ML-r2SCAN predicts that GaPd$_8$ (I4/mmm) has an imaginary part of the interband dielectric function at 1.5 eV of 26.0.
ML-r2SCAN gives YRu$_2$BC (P2) an imaginary part of the interband dielectric function at 1.5 eV of 22.8.
ML-r2SCAN predicts that Hf21Al7V5B6C7 (P2/m) has an imaginary part of the interband dielectric function at 1.5 eV of 23.1.
ML-r2SCAN gives Pt2Cu5Ge (Pbam) an imaginary part of the interband dielectric function at 1.5 eV of 22.9.
ML-r2SCAN predicts that BaPdSn (P2$_1$3) has an imaginary part of the interband dielectric function at 1.5 eV of 20.0.
ML-r2SCAN predicts that ErTh$_2$Sn$_5$Pd (P2) has an imaginary part of the interband dielectric function at 1.5 eV of 27.6.
ML-r2SCAN+rVV10 predicts that Te$_2$BiP (I$\bar{4}$2d) has an imaginary part of the interband dielectric function at 1.5 eV of 22.9.
ML-r2SCAN predicts that In$_3$Fe (P6$_3$/mmc) has an imaginary part of the interband dielectric function at 1.5 eV of 41.6.
ML-r2SCAN gives Ba$_2$Au$_4$In$_3$Sb (P$\bar{4}$m2) an imaginary part of the interband dielectric function at 1.5 eV of 23.8.
ML-r2SCAN gives CaAu$_2$B$_2$ (Fddd) an imaginary part of the interband dielectric function at 1.5 eV of 17.4.
ML-r2SCAN predicts that SnPt$_5$Sb (P4/mmm) has an imaginary part of the interband dielectric function at 1.5 eV of 36.5.
ML-r2SCAN gives Ba$_2$Pt$_2$Al$_3$ (R$\bar{3}$) an imaginary part of the interband dielectric function at 1.5 eV of 17.9.
ML-r2SCAN gives Ca$_6$Ni$_5$Ga (I4/mmm) an imaginary part of the interband dielectric function at 1.5 eV of 15.7.
ML-r2SCAN predicts that FeMn$_4$Ge$_6$ (I$\bar{4}$2m) has an imaginary part of the interband dielectric function at 1.5 eV of 27.5.
ML-r2SCAN gives Ti$_4$Al$_3$Ga$_8$B$_6$S$_3$ (P3m1) an imaginary part of the interband dielectric function at 1.5 eV of 22.3.
ML-r2SCAN gives Ta$_2$Mn$_3$Si (P6$_3$/mmc) an imaginary part of the interband dielectric function at 1.5 eV of 35.8.